Machine-learning estimates, not calculations

ZrB$_{12}$(100) covered by Nb$_2$GaC(0001) was studied in ML-r²SCAN+rVV10, where its work of separation equals 4.9 J/m².
tetragonal ZrO$_2$(100) covered by NbO(110) was studied in ML-r²SCAN+rVV10 (remark: this method failed a lab check: work of separation), where its work of separation equals 1.6 J/m².
YSi(010) covered by VB(001) was studied in ML-r²SCAN+rVV10, where its work of separation equals 2.5 J/m².
Within ML-r²SCAN+rVV10, Re(0001) covered by CuMnAs(100) is found to have a work of separation of 3.7 J/m².
Within ML-r²SCAN+rVV10, Ti$_9$Se$_2$(010) covered by ScRh$_3$(100) is found to have a work of separation of 4 J/m².
Pnma Ni3B(010) on Pm-3m HoMg(100) was studied in ML-r²SCAN+rVV10, where its work of separation equals 4 J/m².
Ta(110) on C(110) (diamond structure) was studied in ML-r²SCAN+rVV10 (remark: this method failed its lab check), where its work of separation equals 6 J/m².
Ti$_6$O(10$\bar{1}$0) covered by cubic TaN(100) was studied in ML-r²SCAN+rVV10, where its work of separation equals 3.4 J/m².